Estimated by a model fitted to DFT

| compound | symmetry | case | method | result |
|---|---|---|---|---|
| corundum (Al2O3) | - | complex of cadmium replacing an aluminum atom and germanium on the aluminum site | ML-estimated HSE06 | charge-conserving binding energy for Cd_Al(-1) + Ge_Al(+1) → Cd_Al–Ge_Al(0) 0.63 eV |
| AlN | - | N monovacancy neighboring an interstitial vanadium atom | ML-hybrid DFT (HSE06) | pair binding energy (V_{N} (q = 0) + vanadium_{i} (q = 0) -> (V_{N}–vanadium_{i}) (q = 0), energy released on pairing) 2.87 eV |
| monoclinic HfO2 | P21/c | nearest-neighbor pair of substitutional W on the Hf sublattice and Ti replacing a Hf atom | estimated HSE06 | fixed-charge binding energy for Ti_Hf(-1) + W_Hf(0) → Ti_Hf–W_Hf(-1) 0.04 eV |
| wurtzite ZnO | P63mc | Li atom at an interstitial site beside B on the Zn site | ML-HSE06 | complex binding energy for total charge +2 -0.22 eV |